None of the values below was calculated or measured; each is a machine-learned estimate of what the named method would yield. Some random noise has been added.

For the work of separation (relaxed separated slabs minus the joined interface, per unit area, with the impurity on its preferred side) of Os(0001) on delafossite-type PtCoO2(01-12) with N impurities at 7.2e14 cm⁻² trapped beneath the film (remark: not checked against measurements), ML-estimated r2SCAN yields 1.18 J/m2.
The ML-estimated r2SCAN+rVV10 data give the relaxed separation energy per unit area for the In(101)/ZrO2(210) (polar orthorhombic hafnia structure) junction incorporating 3.4e14 Mg atoms per square centimetre (remark: this method failed a lab check: a work of adhesion's change between two substrates) as 1.3 J/m2.
ML-estimated r2SCAN | the interface between Sb(0001) and MnP-type NiSi(111) containing Ti impurities at 3.5e14 cm⁻² (remark: not checked against measurements) | relaxed separation work (lower of the values for leaving the impurity on the film or on the substrate) | about 1.7 J/m2
The work of separation obtained with ML-estimated r2SCAN for Pd(111) on delafossite-type PtCoO2(01-12) with F at 7.7 atoms per nm² trapped beneath the film (remark: not checked against measurements) is 1.7 J/m2.
For TiO2-ended cubic perovskite-type SrTiO3(001) coated with Mo(110), with 4.9e14 atoms/cm² of Si at the boundary (remark: this method failed a lab check: a work of adhesion's change between two substrates), the relaxed separation work (lower of the values for leaving the impurity on the film or on the substrate) at the ML-estimated r2SCAN+rVV10 level of theory is 1.36 J/m².
Turning to an interface holding B impurities at 1.0e15 cm⁻² between Au(001) and rutile-type IrO2(110) (remark: not checked against measurements), the ML-estimated r2SCAN interfacial work of separation (both surfaces relaxed, impurity retained by the one that binds it more strongly) amounts to about 1.57 J/m².
